AlF3(01-12)/NiSi3P4(102) junction; ML-r2SCAN+rVV10 with HSE06 band edges; ΔE_v (AlF3 relative to NiSi3P4): -7.00 eV